Machine-learning estimates, not calculations

Compound & Method & Remark & Interface separation energy [J/m^2] \\
\hline
film of Ag(111) (Fm-3m) on NdMg$_{2}$(110) (Fd-3m) & ML-estimated r2SCAN+rVV10 & - & 1.9 \\
film of BaMoO$_{3}$(111) (Pm-3m) on MgMoN$_{2}$(0001) (P6$_{3}$/mmc) & ML-estimated r2SCAN+rVV10 & this method failed a lab check: work of separation & 3.2 \\